formula, symmetry, system, theory, remark, (0/−1) defect level above the top of the valence band [eV]
thorium oxyselenide, "P4/nmm, #129", Nb incorporated on the Th sublattice, ML-HSE06, further charges may be stable, 1.19
AgMg2AlSe4, I-42m, Ru on Mg's site, ML-HSE06, further charges may be stable, 2.33
YSn3N5, "P212121, #19", Ti incorporated on the Y sublattice, ML-r2SCAN with HSE06 band edges, further charges may be stable, 2.24
Li6Al3PSe9, Pc, Se vacancy, ML-HSE06, further charges may be stable, 2.49
Na2HgO2, "I4/mmm, #139", N incorporated on the O sublattice, ML-r2SCAN with HSE06 band edges, further charges may be stable, 2.48
GaAlP2, P-4m2, Fe on Ga's site, ML-r2SCAN with HSE06 band edges, further charges may be stable, 1.13
DyBi2O4I, P4/mmm, Sr on Dy's site, ML-HSE06, further charges may be stable; 4f levels left out, 0.00
germanium oxide, "P3121, #152", Mn incorporated on the Ge sublattice, ML-r2SCAN with HSE06 band edges, further charges may be stable, 3.89
YScO2(O2), "Cm, #8", Eu incorporated on the Sc sublattice, ML-r2SCAN with HSE06 band edges, further charges may be stable, 3.46
C6H9BrN4O, "P-1, #2", Br vacancy, ML-r2SCAN with HSE06 band edges, further charges may be stable, 3.61
CaIn2P2, P63/mmc, Ge on P's site, ML-r2SCAN with HSE06 band edges, further charges may be stable, 0.01
Ba2ZnSi2O7, "C2/c, #15", Sn incorporated on the Si sublattice, ML-r2SCAN with HSE06 band edges, further charges may be stable, 4.97
Li9InGa3P7, "C2, #5", Sn incorporated on the In sublattice, ML-r2SCAN with HSE06 band edges, further charges may be stable, 1.71
benitoite-type BaSnSi3O9, -, Ga incorporated on the Sn sublattice, ML-HSE06, further charges may be stable, 0.92
GaAl7O12, "R-3, #148", Mg incorporated on the Al sublattice, ML-HSE06, further charges may be stable, 0.75
Sr3BiN, "Pm-3m, #221", C incorporated on the Bi sublattice, ML-HSE06, further charges may be stable, 0.54